According to ML-DFT (r2SCAN), a pair of Pm_S and S_Pm antisite defects in Pm4HgS2 (R-3m) (charge: 0) has a total energy change on exchanging the positions of two nearby atoms of 4.94 eV. According to ML-hybrid DFT (HSE06), AgBiSi3O8 (P-1) has a high-frequency relative permittivity of 3.03. According to ML-r2SCAN with HSE06 band edges, Ga on Ca's site in Ca2SnO4 (I4/mmm) (remark: further charges may be stable) has an acceptor ionization energy (1−/0) of 3.53 eV. At the ML-DFT (r2SCAN) level, a Ta3In(001) slab (P4/nmm) shows a workfunction of 4.00 eV.